Machine-learning estimates, not calculations

Within ML-HSE06, a nearest-neighbor pair of a Mn_i interstitial and Zr substituting for La in A-type La2O3 (remark: shallow levels aren't counted) is found to have a transition level above valence band (+1/0) of 4.11 eV.